Compound; Space group; System; Functional; Migration energy ΔEm [eV]
orthorhombic LaScO₃; Pnma, no. 62; V_La migration, ion charge: 3, path: the easiest; ML-HSE06 on a learned potential's paths; 3.40
monoclinic CaBiO₃; P2₁/c, no. 14; V_Ca migration, ion charge: 2, path: the easiest; ML-r2SCAN on a learned potential's paths; 1.86
tetragonal Rb₄Sb₂PtAu; P4₁, no. 76; interstitial Rb diffusion, ion charge: 1, path: the easiest; ML-HSE06 on a learned potential's paths; 0.12
PbGeO3; Pm-3m; O migration by the interstitial mechanism, charge: -2, path: the easiest; ML-r2SCAN+U on a learned potential's paths; 0.50
tetragonal Sc₂Ti₂CSb₂; I4/mmm, no. 139; V_C migration, path: the easiest; ML-r2SCAN on a learned potential's paths; 2.71
hexagonal InTi₄C₃; P6₃/mmc, no. 194; V_C migration, path: the easiest; ML-r2SCAN on a learned potential's paths; 3.78
monoclinic Mg₃MnAs₂; Pm, no. 6; V_As migration, path: the easiest; ML-HSE06 on a learned potential's paths; 1.15
monoclinic C₈H₉NO₃; P2₁, no. 4; V_O migration, ion charge: -2, path: the easiest; ML-HSE06 on a learned potential's paths; 1.02
trigonal CsRhMo₂O₈; P3̄m1, no. 164; V_O migration, ion charge: -2, path: the easiest; ML-r2SCAN on a learned potential's paths; 1.15
Bi5Mo2O12; C2; Bi migration by the vacancy mechanism, charge: 3, path: the easiest; ML-r2SCAN+U on a learned potential's paths; 1.65
tetragonal CoZn₂Sn; P4₂/mnm, no. 136; V_Co migration, path: the easiest; ML-r2SCAN on a learned potential's paths; 1.88
Pr3WO6(BO3); P63; W migration by the vacancy mechanism, charge: 2, path: the easiest; ML-r2SCAN on a learned potential's paths; 2.75
orthorhombic AgPdRhO₄; Imma, no. 74; interstitial Rh diffusion, ion charge: 2, path: the easiest; ML-HSE06 on a learned potential's paths; 0.75
monoclinic YBiW₂O₉; C2/c, no. 15; V_O migration, ion charge: 1, path: the easiest; ML-r2SCAN on a learned potential's paths; 0.71
orthorhombic Ba₃ZnGa; Cmcm, no. 63; V_Zn migration, path: the easiest; ML-r2SCAN on a learned potential's paths; 0.96
orthorhombic InMn₃Pd₄; Pmmm, no. 47; V_Pd migration, path: the easiest; ML-r2SCAN on a learned potential's paths; 1.27